Values estimated by a neural network for possibly hypothetical materials (not simulated directly).

With ML-r2SCAN+rVV10, we obtain for Al₅As₃Se₃ (space group #24) an incompressibility of 56 GPa.

Calculations on PbZn₂(PO₄)₂ (space group #14) with ML-DFT-r2SCAN yield an incompressibility of 61 GPa.

With ML-DFT-PBEsol, we obtain for Nd2Ga14Se21O3 (space group Pna21) an incompressibility of 36.7 GPa.

With ML-DFT-r2SCAN, we obtain for Pr₂Ir₃Si₅ (space group #72) an incompressibility of 166 GPa.

With ML-DFT-r2SCAN, we obtain for BaY8Ge8Bi3 (space group P4332) an incompressibility of 61 GPa.

Calculations on K₆Y₄CuI₁₉ (space group #1) with ML-DFT-r2SCAN yield an incompressibility of 9.2 GPa.

With ML-r2SCAN+rVV10, we obtain for MnCo₂O₄ (space group #227) an incompressibility of 217 GPa.

With ML-DFT-r2SCAN, we obtain for Nb₁₅MoO₄₁ (space group #5) an incompressibility of 160 GPa.